formula	symmetry	method	minimum plasma frequency [eV]
Zr6Zn2Ni7Pd	Pmm2	ML-DFT (r2SCAN)	2.17
Zr2Rh3In	#123	ML-DFT (r2SCAN)	2.53
Sc6Ge8PtAu7	#115	ML-DFT (r2SCAN)	2.20
La4Ge5Sn2	#10	ML-DFT (r2SCAN)	2.54